# Output of a DFT surrogate for real and hypothetical materials (not first-principles results)

| Crystal | Space group | Method | Remark | Result |
|---|---|---|---|---|
| TbBi2O4Cl(001) | P4/mmm | ML-r2SCAN | 4f levels left out | estimated forbidden gap width at the crystal surface 1.82 eV |
| Mg2AlAsN4 | P1 | ML-r2SCAN | - | cohesion energy 4.49 eV per atom |